Surrogate-model predictions

Q: What does surrogate HSE06 give for Sc at a site normally held by C immediately neighbouring an extra H atom between lattice sites in 4H-SiC?
A: The Fermi-level-dependent binding energy at the conduction band's bottom is 0.06 eV.

Task: estimate the ML-HSE06 result for interstitially diffusing Ga with charge 0 in ZnTe in F-43m (zinc-blende).
Answer: diffusion barrier 0.76 eV

Q: What does ML-estimated r2SCAN give for mobile interstitial Ru carrying total charge +2 in θ-Al2O3?
A: The migration barrier is 1.24 eV.

Task: estimate the ML-HSE06 result for an As atom occupying a Ti site next to an I atom occupying an O site in rutile TiO2 (remark: shallow levels aren't counted).
Answer: +2/0 level, VBM-referenced 2.72 eV

Task: estimate the ML-estimated hybrid DFT (HSE06) result for interstitial N next to interstitial vanadium (V, which isn't a vacancy) in monoclinic HfO2 in P21/c (remark: shallow levels aren't counted).
Answer: (1-/2-) thermodynamic transition level above the valence band edge 3.98 eV

Q: What does ML-estimated r2SCAN give for As_Si–V_Si pair in CoSi2 (fluorite-type)?
A: The migration barrier is 1.79 eV.

Q: What does ML-HSE06 give for the C_Zn-Sn_Zn pair in wurtzite ZnO in P63mc (remark: shallow levels aren't counted)?
A: The transition level above valence band (+2/+1) is 2.23 eV.

Task: estimate the ML-predicted r2SCAN result for diffusing Hf interstitials in the +4 charge state in AlN (wurtzite).
Answer: migration enthalpy 1.85 eV

Q: What does ML-predicted HSE06 give for Ti substituting for La next to interstitial Cu in hexagonal La2O3?
A: The binding energy (positive if they attract) (Ti_La(-1) + Cu_i(+1) → Ti_La–Cu_i(0)) is 0.9 eV.

Task: estimate the surrogate HSE06 result for an extra Cu atom between lattice sites and one C atom in an interstitial position side by side in diamond cubic Si in Fd-3m (remark: shallow levels aren't counted).
Answer: ε(+1/0) referenced to the valence band edge 0.45 eV

Q: What does ML-estimated HSE06 give for a nearest-neighbor pair of Re on the Zr site and Nb replacing a Zr atom in monoclinic ZrO2 in P21/c?
A: The fixed-charge binding energy (q = 0) is 0.15 eV.

Task: estimate the surrogate HSE06 result for interstitial Cu beside Sr replacing a Ga atom in zinc-blende GaSb in F-43m.
Answer: E_B (neutral) 1.13 eV

Task: estimate the ML-estimated HSE06 result for a Cl atom occupying an O site paired with Sc replacing an Y atom in cubic Y2O3 in Ia-3.
Answer: complex binding energy with E_F at the conduction band's bottom 0.45 eV

Task: estimate the ML-HSE06 result for the B_N-Sn_B pair in h-BN in P63/mmc (remark: shallow levels aren't counted).
Answer: charge transition level (0/-1) below the conduction band minimum 2.37 eV

Q: What does ML-estimated HSE06 give for a nearest-neighbor pair of a B atom occupying a Ge site and Al substituting for Ge in SiGe, ordered as zinc blende (the real alloy is random)?
A: The fixed-charge binding energy for Al_Ge(-1) + B_Ge(-1) → Al_Ge–B_Ge(-2) is -0.27 eV.

Task: estimate the ML-estimated HSE06 result for S substituting for O next to a Sb_Si substitution in α-quartz SiO2 in P3221.
Answer: binding energy of the complex formed via S_O(0) + Sb_Si(0) → S_O–Sb_Si(0) 1.2 eV

Q: What does surrogate HSE06 give for C on Se's site next to Mo on W's site in 2H-WSe2?
A: The binding energy with the Fermi level at the valence band's top is -0.05 eV.

Task: estimate the ML-estimated r2SCAN result for C in interstitial configuration [+2] in SnO2 in P42/mnm (rutile).
Answer: migration barrier 1.26 eV

Task: estimate the estimated HSE06 result for C substituting for O paired with substitutional Y on the Hf sublattice in hafnon, HfSiO4 (remark: shallow levels aren't counted).
Answer: location of ε(+5/+3) above the valence band edge 2.08 eV

Q: What does ML-estimated HSE06 give for Re occupying one In site immediately neighbouring W occupying one In site in cubic In2O3?
A: The complex binding energy, Re_In(+3) + W_In(+3) → Re_In–W_In(+6) is -2.64 eV.

Q: What does surrogate r2SCAN give for the +1 state of the P interstitial in rock-salt MgO?
A: The rate-limiting migration barrier is 1.24 eV.

Task: estimate the ML-estimated HSE06 result for a nearest-neighbor pair of a Ge vacancy and a Fe_Ge substitution in diamond-cubic Ge.
Answer: binding energy for all-neutral constituents 1.02 eV

Q: What does surrogate r2SCAN give for migration of interstitial antimony in CaF2 in Fm-3m (fluorite-type, charge +1)?
A: The activation energy for migration is 1.17 eV.

Q: What does ML-estimated r2SCAN give for the In interstitial in the +1 charge state in ZnSe (zinc-blende)?
A: The activation energy for migration is 1 eV.